Estimated by a model fitted to DFT

α-aluminum oxide, germanium–rhenium defect pair ($\mathrm{Ge_{Al}}$–$\mathrm{Re_{Al}}$); estimated DFT-HSE06; binding energy (positive if they attract) (Ge_Al(+1) + Re_Al(+4) → Ge_Al–Re_Al(+5)): -2.19 eV
InGaZnO4 (P2/m), Mg on In's site next to Sr on Ga's site, an ordered alloy; ML-DFT-HSE06; binding energy (positive if they attract) (Mg_In(-1) + Sr_Ga(0) → Mg_In–Sr_Ga(-1)): 0.34 eV
4H-silicon carbide (P6$_3$mc), boron–zinc defect pair ($\mathrm{B_{Si}}$–$\mathrm{Zn_{C}}$); ML-DFT-HSE06; binding energy (positive if they attract) (B_Si(-1) + Zn_C(-1) → B_Si–Zn_C(-2)): 0.57 eV
cubic boron nitride (F$\bar{4}$3m), chlorine–boron defect pair ($\mathrm{Cl_{N}}$–$\mathrm{B_{i}}$); surrogate DFT-HSE06; binding energy (positive if they attract) (Cl_N(+1) + B_i(-1) → Cl_N–B_i(0)): 4.4 eV